Properties predicted by machine learning for real and hypothetical materials (not calculations):

AuGe2O2(AsO4) (space group C2/c) / ML-r²SCAN / Poisson's ratio (μ) 0.29
Ca2AgNiGa6 (space group #164) / ML-r²SCAN / hyperbolic bandwidth 0.00 eV